{"formula": "Zn3V2Si4O14", "sg": "C2/c", "xc": "ML-r²SCANh", "high-frequency dielectric constant": 3.22}
{"formula": "amorphous As39Zr36Zn18Sn7 oxide", "xc": "ML-r2SCAN meta-GGA", "remark": "a learned potential made the glass", "static relative permittivity εr": 14.0}